Machine-learning estimates, not calculations

Within surrogate r2SCAN+rVV10, a Ca(111)/C(001) (diamond type) stack (remark: this method failed its lab check) is found to have a reversible work per unit area to separate the interface into two free surfaces of 2.74 J m-2.
P4/mmm SrNb4O6(001) on P63mc CuI(10-10) was studied in surrogate r2SCAN+rVV10 (remark: this method failed a lab check: work of separation), where its work per unit area to separate the interface into two free surfaces equals 0.76 J m-2.
Within surrogate r2SCAN+rVV10, cubic LaPb3(100) grown on orthorhombic Mo2C(111) is found to have a work per unit area to separate the interface into two free surfaces of 2.45 J m-2.
A15 W(100) grown on hexagonal Ti(10-11) was studied in surrogate r2SCAN+rVV10, where its work per unit area to separate the interface into two free surfaces equals 5.48 J m-2.
cubic LaAlO3(110) grown on monoclinic LaTaO4(001) was studied in surrogate r2SCAN+rVV10, where its work per unit area to separate the interface into two free surfaces equals 1.99 J m-2.
cubic Li2Te(111) grown on rhombohedral Ba3Nb2O8(01-12) was studied in surrogate r2SCAN+rVV10, where its work per unit area to separate the interface into two free surfaces equals 0.7 J m-2.
P21/m TaSe3(001) on P63/mmc VP(10-10) was studied in surrogate r2SCAN+rVV10, where its work per unit area to separate the interface into two free surfaces equals 0.59 J m-2.
a Pt3Sn(111)/tugarinovite-type MoO2(100) stack was studied in surrogate r2SCAN+rVV10 (remark: this method has passed no lab check, and failed one on pairs that react), where its reversible work per unit area to separate the interface into two free surfaces equals 1.68 J m-2.
anti-ThCr2Si2-type Gd2BiO2(001) grown on chalcopyrite CuInTe2(110) was studied in surrogate r2SCAN+rVV10 (remark: this method failed a lab check: work of separation), where its work per unit area to separate the interface into two free surfaces equals 1.79 J m-2.
SiC(110) [F-43m] grown on orthorhombic CaCl2(010) was studied in surrogate r2SCAN+rVV10, where its work per unit area to separate the interface into two free surfaces equals 1.15 J m-2.
P63/mmc V2AlC(0001) on Fd-3m C(110) was studied in surrogate r2SCAN+rVV10 (remark: this method failed a lab check: work of separation), where its work per unit area to separate the interface into two free surfaces equals 6.32 J m-2.
hexagonal Nb4AlC3(0001) grown on cubic Co3O4(111) was studied in surrogate r2SCAN+rVV10 (remark: this method failed a lab check: work of separation), where its work per unit area to separate the interface into two free surfaces equals 5.06 J m-2.
F-43m CuCl(110) on Cmm2 V2MoO8(010) was studied in surrogate r2SCAN+rVV10, where its work per unit area to separate the interface into two free surfaces equals 0.82 J m-2.
Within surrogate r2SCAN+rVV10, a NiAl(110)/monoclinic tungsten trioxide-type WO3(001) stack (remark: this method failed a lab check: a work of adhesion's change between two substrates) is found to have a reversible work per unit area to separate the interface into two free surfaces of 1.16 J m-2.
Within surrogate r2SCAN+rVV10, Pnma NiSi(111) on I4/mcm CoSn2(101) is found to have a work per unit area to separate the interface into two free surfaces of 2.43 J m-2.
Within surrogate r2SCAN+rVV10, hexagonal Hf(10-11) grown on orthorhombic Ag3Sn(021) is found to have a work per unit area to separate the interface into two free surfaces of 2.9 J m-2.